Property summary for Se0.85O0.15F6: ML-estimated band gap, 5.14 electron volts. Property summary for ScCuCa0.0297Ba0.0003O2: ML-estimated band gap, 3.96 electron volts. Property summary for K4SV2O10: ML-estimated volume per atom, 16.06 Å³. Property summary for Rb2Mg0.19Zn2.81O4: ML-estimated band gap, 2.69 electron volts. Property summary for KHfCuN3 (Cmcm): ML-estimated band gap, 2.81 electron volts. Property summary for AlHo3O: ML-estimated bulk modulus K, 90 gigapascals. Property summary for Ag5Bi5Te7Mo3S24: ML-estimated static dielectric constant, 35.3. Property summary for CaAl2Au: ML-estimated Debye temperature, 289 kelvin.